{"formula": "Ca8MgFe7Si4C4", "sg": "Pccm", "xc": "ML-DFT (r2SCAN)", "energy of formation [eV per atom]": -0.24}
{"formula": "PbZrO3/PbZr0.5Ti0.5O3 grown on Ba0.5Sr0.5Zr0.25Sn0.75O3(001)", "xc": "an ML model of a dielectric-dependent hybrid + spin-orbit coupling", "remark": "this method failed a lab check", "hole barrier from the first layer into the second [eV]": -0.04}
{"formula": "C20H18O", "sg": "P-1", "xc": "ML-r²SCAN+rVV10", "shear modulus [GPa]": 5.1}
{"formula": "Ni9O17Pt3V", "sg": "P21", "case": "at a temperature of 300 K", "xc": "ML-r²SCAN+U", "isotopically pure lattice thermal conductivity [W/(m K)]": 13.7}
{"formula": "In0.8125Ga0.1875P0.625Sb0.375/In0.25Al0.75As0.25Sb0.75 grown on InAs(001)", "xc": "ML-HSE06 + spin-orbit coupling", "remark": "this method failed a lab check", "hole barrier from the first layer into the second [eV]": -0.03}
{"formula": "In0.0625Al0.6875Ga0.25As/AlAsP (P fraction 0.625) grown on GaAs(001)", "xc": "ML-HSE06 + spin-orbit coupling", "remark": "this method failed a lab check", "electron barrier from the first layer into the second [eV]": -0.45}
{"formula": "B2MgO4", "sg": "I-4", "xc": "ML-DFT (r2SCAN)", "static permittivity": 11.0}
{"formula": "BeLiN", "sg": "P21/c", "case": "point defect Sn_N", "xc": "ML-r²SCAN with HSE06 band edges", "remark": "further charges may be stable", "transition level above valence band (0/-1) [eV]": 2.61}
{"formula": "Ac2O7V2", "sg": "Fd-3m", "xc": "ML-r²SCAN+U and HSE06", "electronic permittivity": 5.43}
{"formula": "Al2Cu2STe3", "sg": "C2", "case": "vanadium incorporated on the Cu sublattice, under the most favorable growth conditions for the defect", "xc": "ML-r²SCAN+rVV10 with HSE06 band edges", "remark": "further charges may be stable", "formation energy with Fermi level in mid gap [eV]": 1.87}
{"formula": "BaO8P2Th", "sg": "C2/c", "xc": "ML-hybrid DFT (HSE06)", "estimated band gap [eV]": 7.15}
{"formula": "BGa7N8", "sg": "Cm", "case": "point defect Zn_Ga", "xc": "an ML model of the study of a defect (r²SCAN, against HSE06's band edges)", "remark": "further charges may be stable", "defect's formation energy in mid-gap, under the growth that favours it [eV]": 0.99}
{"formula": "Co2AlSi2 (0001) deposited on SrCO3 (001)", "xc": "ML-r²SCAN+rVV10", "remark": "this method failed a lab check", "work of separation [J/m²]": 0.56}
{"formula": "O6Sc2W", "sg": "P212121", "case": "W_Sc + Sc_W antisite pair, charge: 0", "xc": "ML-DFT (r2SCAN)", "energy to exchange two nearby atoms [eV]": 1.83}
{"formula": "glassy Si25.3Y5.4La5.4O58.2N5.8", "xc": "ML-DFT (r2SCAN)", "remark": "a learned potential made the glass", "formation energy [eV/atom]": -2.98}
{"formula": "C10H16CdN6SnO2", "sg": "C2/c", "xc": "ML-r²SCAN+rVV10", "mean electron mass [electron masses]": 3.0}